Ta3B4 (Immm) was studied in ML-HSE06, where its estimated E_gap equals 0.00 eV.